Calculated results with some random noise added

Task: estimate the approximate HSE06 hybrid DFT result for Al incorporated on the Hf sublattice neighboring S incorporated on the O sublattice (Al_Hf–S_O) in monoclinic hafnium oxide (remark: Al_Hf–S_O(+7) has rearranged away from the named sites; the host may rearrange around Al_Hf–S_O(+7); Al_Hf–S_O(+7) may not be converged; the host may rearrange around Al_Hf(+1); S_O(+8) may not be converged; a level of Al_Hf–S_O may be missing).
Answer: binding energy of the complex (Fermi level at the host's own trapped hole's level, positive means attraction) 2.94 eV